amorphous SiO2/HfO2 with a mixed-oxide dipole layer (75% Tl, 25% Cs) by ML-r²SCAN (remark: a learned potential made the glass; this method failed a lab check; the HfO2 is largely crystalline) → ΔVT -1.46 V
WO_x-inserted amorphous SiO2/HfO2 at a cation dose of 3.6×10¹⁴ cm⁻² by ML-r²SCAN (remark: a learned potential made the glass; this method failed a lab check; the HfO2 is largely crystalline) → ΔVT -0.22 V
amorphous SiO2/HfO2 with a mixed-oxide dipole layer (75% W, 25% Te) by ML-r²SCAN (remark: a learned potential made the glass; this method failed a lab check; the HfO2 is largely crystalline) → ΔVT -0.54 V
amorphous SiO2/HfO2 with a mixed-oxide dipole layer (75% Gd, 25% Ba) by ML-r²SCAN (remark: a learned potential made the glass; this method failed a lab check; the HfO2 is largely crystalline) → ΔVT -0.75 V